Estimated by a model fitted to DFT

When Ge on Ga's site next to I on O's site in InGaZnO4 (space group P2/m) (an ordered alloy) is calculated with ML-estimated HSE, the E$_{b}$ (neutral defects, positive means attraction) is -0.59 eV.

We ran estimated HSE on Be on Hf's site next to In on Zr's site in HfZrO4 (space group Pc) (an ordered alloy) (remark: shallow levels aren't counted) and found that its ε(−1/−3) − E$_{v}$ is 1.7 eV.

We ran ML-r²SCAN on migration of the $\mathrm{H_{Ge}}$–$\mathrm{V_{Ge}}$ pair in germanium (Ge) (q=-1) and found that its migration barrier is 1.41 eV.

We ran surrogate HSE on a defect pair of Be at an interstitial site and interstitial Ga in gallium(III) nitride (GaN) (remark: shallow levels aren't counted) and found that its ε(+3/+2) − E$_{v}$ is 2.51 eV.

We ran surrogate r²SCAN on N diffusing interstitially in tetragonal zirconium dioxide (q=+1) and found that its migration barrier is 1.27 eV.

When a defect pair of Li at an interstitial site and Ni at an interstitial site in silicon (Si) is calculated with ML-HSE, the E$_{b}$ (E$_{F}$ at the VBM, positive means attraction) is 0.08 eV.

When a defect pair of substitutional F on the O site and substitutional Hf on the Sr site in antiferrodistortive STO is calculated with surrogate HSE, the E$_{b}$ ($\mathrm{F_{O}}^{+1}$ + $\mathrm{Hf_{Sr}}^{+1}$ -> ($\mathrm{F_{O}}$–$\mathrm{Hf_{Sr}}$)$^{+2}$, positive means attraction) is -0.13 eV.

We ran ML-predicted r²SCAN on migration of the $\mathrm{Ni_{Co}}$–$\mathrm{V_{Co}}$ pair in fluorite-type cobalt disilicide and found that its migration barrier is 2.56 eV.

When B diffusing interstitially in ordered zinc-blende In$_{0.5}$Ga$_{0.5}$As (q=+3) is calculated with surrogate r²SCAN, the migration barrier is 1.15 eV.

We ran ML-estimated HSE on P on O's site next to interstitial Ni in monoclinic HfO2 (space group P21/c) (remark: shallow levels aren't counted) and found that its ε(+4/+3) − E$_{v}$ is 1.85 eV.

We ran ML-predicted HSE on a defect pair of substitutional Hf on the B site and Li at an interstitial site in cubic boron nitride and found that its E$_{b}$ ($\mathrm{Hf_{B}}^{0}$ + $\mathrm{Li_{i}}^{+1}$ -> ($\mathrm{Hf_{B}}$–$\mathrm{Li_{i}}$)$^{+1}$, positive means attraction) is 1.06 eV.

We ran surrogate HSE on Ta on Al's site next to interstitial O in alpha-Al2O3 (space group R-3c) and found that its E$_{b}$ ($\mathrm{Ta_{Al}}^{-2}$ + $\mathrm{O_{i}}^{-2}$ -> ($\mathrm{Ta_{Al}}$–$\mathrm{O_{i}}$)$^{-4}$, positive means attraction) is 0.07 eV.